Estimated by a model fitted to DFT

According to estimated r2SCAN+rVV10, Fe₃Al₂Si₄(021) on ZrN(100) has a separation work of 2.39 J/m2. According to estimated r2SCAN+rVV10, HfW₂(100) on Sr₂ZnN₂(001) (remark: this method failed a lab check: work of separation) has a separation work of 2.54 J/m2. At the estimated r2SCAN+rVV10 level, I-4 Zr3Te(110) on P-6m2 MoP(0001) shows a separation work of 4.9 J/m2. At the estimated r2SCAN+rVV10 level, HfMo₂(110) on ScB₁₂(110) shows a separation work of 6.41 J/m2. At the estimated r2SCAN+rVV10 level, Mn₂Au(110) on hexagonal CdS(0001)B (remark: this method failed a lab check: work of separation) shows a separation work of 1.54 J/m2. According to estimated r2SCAN+rVV10, C2/m TaSb2(10-1) on Cmcm ZrSi2(001) has a separation work of 1.17 J/m2. At the estimated r2SCAN+rVV10 level, Bi₃Se₄(0001) on BaH₂(100) (remark: this method failed a lab check: work of separation) shows a separation work of 0.75 J/m2. According to estimated r2SCAN+rVV10, Ta₂C(0001) on ScPd₃(100) has a separation work of 4.95 J/m2. According to estimated r2SCAN+rVV10, IrSi(010) on Y₆WO₁₂(112̄0) (remark: this method failed a lab check: work of separation) has a separation work of 1.43 J/m2. According to estimated r2SCAN+rVV10, Fm-3m PtSn2(110) on P42/mnm TiO2(110) (remark: this method failed a lab check: work of separation) has a separation work of 0.56 J/m2. According to estimated r2SCAN+rVV10, Pt₂Ge(101̄0) on RuGe(100) (remark: this method failed a lab check: work of separation) has a separation work of 3.09 J/m2. According to estimated r2SCAN+rVV10, Ti₅Si₃(101̄1) on TiTc(110) has a separation work of 4.15 J/m2. At the estimated r2SCAN+rVV10 level, RbLaSe₂(101̄4) on PdS(001) shows a separation work of 0.92 J/m2. At the estimated r2SCAN+rVV10 level, Tl(0001) on BaSiF₆(112̄0) (remark: this method failed a lab check: work of separation) shows a separation work of 0.29 J/m2. At the estimated r2SCAN+rVV10 level, MnAs(101̄0) on ZrB₂(101̄1) shows a separation work of 2.07 J/m2. At the estimated r2SCAN+rVV10 level, fcc Co(111) on YbIn(111) shows a separation work of 2.63 J/m2. According to estimated r2SCAN+rVV10, K₃P(0001) on cubic ZrO₂(111) has a separation work of 0.45 J/m2. At the estimated r2SCAN+rVV10 level, Ni₃Si(110) on rhombohedral Al₂O₃(011̄2) (remark: this method failed a lab check: work of separation) shows a separation work of 1.72 J/m2. According to estimated r2SCAN+rVV10, BAs(110) on KI(100) has a separation work of 0.28 J/m2. According to estimated r2SCAN+rVV10, MgAg(100) on Sr₃SiO(010) (remark: this method failed a lab check: work of separation) has a separation work of 0.96 J/m2. At the estimated r2SCAN+rVV10 level, Cu(100) on BeSe(100) (remark: this method failed a lab check: work of separation) shows a separation work of 1.55 J/m2. At the estimated r2SCAN+rVV10 level, Fm-3m ThN(100) on Pm-3m Na3OCl(100) (remark: this method failed a lab check: work of separation) shows a separation work of 1.65 J/m2. At the estimated r2SCAN+rVV10 level, NiB(110) on KDyS₂(101̄4) (remark: this method failed a lab check: work of separation) shows a separation work of 1.44 J/m2. According to estimated r2SCAN+rVV10, the Tl(0001)/X1 oxyorthosilicate-type La₂SiO₅(100) interface (remark: this method failed a lab check: a work of adhesion's change between two substrates) has an ideal work of separation (W_sep) of 0.59 J/m2. At the estimated r2SCAN+rVV10 level, PtCoO₂(011̄2) on Nb₂AlC(101̄0) shows a separation work of 2.27 J/m2. According to estimated r2SCAN+rVV10, Fm-3m NiO(100) on I4/mmm Ba2ZnN2(001) has a separation work of 1 J/m2. According to estimated r2SCAN+rVV10, NiFe₂O₄(100) [spinel (110)] on Mg₂GeO₄(110) has a separation work of 4.62 J/m2. At the estimated r2SCAN+rVV10 level, Pt(100) on RhTe(101̄0) shows a separation work of 2.41 J/m2. According to estimated r2SCAN+rVV10, PdHg(110) on Pt(100) has a separation work of 2.97 J/m2. At the estimated r2SCAN+rVV10 level, V(110) on LaAsTe(100) (remark: this method failed a lab check: work of separation) shows a separation work of 2.4 J/m2. According to estimated r2SCAN+rVV10, Pm-3m ScRh3(111) on C2/m Y2Si2O7(110) (remark: this method failed a lab check: work of separation) has a separation work of 1.45 J/m2. At the estimated r2SCAN+rVV10 level, Pm-3m CuAu3(111) on Pm-3m ScPt3(111) shows a separation work of 3.4 J/m2.